Surrogate-model predictions

We ran ML-hybrid DFT (HSE06) on a pair made of an Ag-on-Ga substitution and a Ca-on-Ga substitution in 3C-GaP (remark: shallow levels aren't counted) and found that its E(3−/2−) - E_VBM is 1.29 eV.

When a pair made of a Re-on-Hf substitution and an O vacancy in monoclinic HfO2 is calculated with ML-estimated hybrid DFT (HSE06), the binding energy of the complex (Re(Hf)³⁺ + V(O)²⁺ → (Re(Hf)–V(O))⁵⁺, isolated defects minus complex) is -1.35 eV.

We ran estimated DFT (r2SCAN) on V(N)-mediated Ge(N) diffusion in TaN [P-6m2] (WC-type) and found that its migration barrier is 5.07 eV.

We ran ML-hybrid DFT (HSE06) on W on Ga's site next to interstitial H in wurtzite GaN [P63mc] (remark: shallow levels aren't counted) and found that its E_CBM - E(2+/3+) is 2.33 eV.

We ran ML-predicted DFT (r2SCAN) on Al migration by the interstitial mechanism in SiGe [F-43m] (ordered zinc-blende, charge -1) and found that its migration barrier is 1.09 eV.

We ran ML-predicted hybrid DFT (HSE06) on Cu on C's site next to a vacancy of C in 3C-SiC [F-43m] and found that its binding energy of the complex (Fermi energy at the conduction band edge, isolated defects minus complex) is 2.88 eV.

We ran ML-DFT (r2SCAN) on Pd interstitial migration in Al2O3 [R-3c] (corundum, 3+ charge state) and found that its migration barrier is 3.21 eV.

When a pair made of an Al-on-Cu substitution and an Y-on-Cu substitution in cuprite Cu2O is calculated with ML-hybrid DFT (HSE06), the binding energy of the complex (Fermi energy at mid-gap, isolated defects minus complex) is -0.23 eV.

We ran estimated hybrid DFT (HSE06) on Ca interstitial migration in YF3 [Pnma] (orthorhombic, 2+ charge state) and found that its migration barrier is 1.53 eV.

We ran ML-predicted DFT (r2SCAN) on Si interstitial migration in La2O3 [P-3m1] (hexagonal, 2- charge state) and found that its migration barrier is 1.02 eV.

We ran ML-hybrid DFT (HSE06) on Cu migration by the vacancy mechanism in Si [Fd-3m] (diamond-cubic, on Si's site, paired with a vacancy of Si, charge -1) and found that its migration barrier is 1.33 eV.

We ran ML-hybrid DFT (HSE06) on a pair made of substitutional Ag and substitutional Al in diamond (C) and found that its binding energy of the complex (neutral pair from neutral constituents, isolated defects minus complex) is 4.58 eV.

We ran ML-hybrid DFT (HSE06) on a pair made of Cu at an interstitial site and Li at an interstitial site in monoclinic Ga2O3 and found that its binding energy of the complex (Cu(i)²⁺ + Li(i)⁺ → (Cu(i)–Li(i))³⁺, isolated defects minus complex) is -0.56 eV.

When a pair made of a N-on-O substitution and a Si-on-Sn substitution in cassiterite (SnO2) is calculated with ML-predicted hybrid DFT (HSE06), the binding energy of the complex (Fermi energy at the conduction band edge, isolated defects minus complex) is -0.13 eV.

When S on N's site next to interstitial Li in β-Si3N4 [P63/m] is calculated with surrogate hybrid DFT (HSE06), the binding energy of the complex (S(N)⁺ + Li(i)⁺ → (S(N)–Li(i))²⁺, isolated defects minus complex) is -0.55 eV.

We ran ML-estimated hybrid DFT (HSE06) on a pair made of a Ge-on-Al substitution and N at an interstitial site in rhombohedral perovskite LaAlO3 and found that its binding energy of the complex (Fermi energy at the valence band edge, isolated defects minus complex) is -0.35 eV.

We ran estimated hybrid DFT (HSE06) on Mg on Ge's site next to interstitial F in α-quartz GeO2 [P3121] (remark: shallow levels aren't counted) and found that its E(−/0) - E_VBM is 2.04 eV.

We ran ML-predicted hybrid DFT (HSE06) on Be on In's site next to a vacancy of O in InGaZnO4 [P2/m] (an ordered alloy) (remark: shallow levels aren't counted) and found that its E(+/2+) - E_VBM is 0.18 eV.

When As interstitial migration in ZnSe [F-43m] (zinc-blende, 1+ charge state) is calculated with estimated DFT (r2SCAN), the migration barrier is 0.56 eV.

When a pair made of a Cd-on-Al substitution and Na at an interstitial site in wurtzite AlN is calculated with ML-predicted hybrid DFT (HSE06), the binding energy of the complex (neutral pair from neutral constituents, isolated defects minus complex) is 5.47 eV.

We ran estimated hybrid DFT (HSE06) on Ag on Sr's site next to Ge on Sr's site in tetragonal SrTiO3 [I4/mcm] (remark: shallow levels aren't counted) and found that its E(−/+) - E_VBM is 2.36 eV.

When Au migration by the interstitial mechanism in Ge [Fd-3m] (diamond-cubic, charge +1) is calculated with surrogate hybrid DFT (HSE06), the migration barrier is 0.16 eV.

When a pair made of a Zn-on-W substitution and Cu at an interstitial site in tungstenite (WS2) [P6_3/mmc] is calculated with ML-predicted hybrid DFT (HSE06) (remark: shallow levels aren't counted), the E(2−/−) - E_VBM is 0.7 eV.

We ran estimated hybrid DFT (HSE06) on a pair made of a Te-on-As substitution and Ni at an interstitial site in cubic GaAs and found that its binding energy of the complex (Te(As)⁺ + Ni(i)⁰ → (Te(As)–Ni(i))⁺, isolated defects minus complex) is 0.05 eV.

When S on N's site next to Sn on B's site in BN [F-43m] is calculated with surrogate hybrid DFT (HSE06) (remark: shallow levels aren't counted), the E(0/2+) - E_VBM is 3.83 eV.

When a pair made of a K-on-Zn substitution and a Ta-on-Zn substitution in cubic ZnS is calculated with ML-estimated hybrid DFT (HSE06), the binding energy of the complex (K(Zn)⁻ + Ta(Zn)⁺ → (K(Zn)–Ta(Zn))⁰, isolated defects minus complex) is 0.49 eV.

When a pair made of a Re-on-Sc substitution and a Zr-on-Sc substitution in cubic Sc2O3 is calculated with estimated hybrid DFT (HSE06), the binding energy of the complex (Re(Sc)⁰ + Zr(Sc)⁺ → (Re(Sc)–Zr(Sc))⁺, isolated defects minus complex) is 0.22 eV.

When F on S's site next to Sc on Mo's site in 2H-MoS2 [P63/mmc] is calculated with ML-predicted hybrid DFT (HSE06) (remark: shallow levels aren't counted), the E(−/0) - E_VBM is 0.33 eV.

We ran surrogate hybrid DFT (HSE06) on a pair made of a C-on-O substitution and a Li-on-Be substitution in wurtzite BeO (remark: shallow levels aren't counted) and found that its E(2+/3+) - E_VBM is 1.68 eV.

We ran estimated DFT (r2SCAN) on V(Ti)-mediated Zn(Ti) diffusion in TiO2 [I4_1/amd] (anatase, 6- charge state) and found that its migration barrier is 2.04 eV.

We ran surrogate hybrid DFT (HSE06) on a pair made of an Al-on-Mg substitution and N at an interstitial site in MgO [Fm-3m] and found that its binding energy of the complex (neutral pair from neutral constituents, isolated defects minus complex) is 4.23 eV.

When a pair made of a Cl-on-O substitution and a P-on-Si substitution in Si2N2O [Cmc2_1] is calculated with ML-predicted hybrid DFT (HSE06), the binding energy of the complex (neutral pair from neutral constituents, isolated defects minus complex) is 3.71 eV.